Values estimated by a neural network for known or invented materials:

| Formula | Symmetry | Method | Result |
|---|---|---|---|
| Ir3S4 | R-3 | ML-DFT-r2SCAN | highest phonon frequency 433 cm-1 |
| Sc6Mg2ON | Fm-3m | ML-DFT-r2SCAN | interband ε2 (1.5 eV) 18 |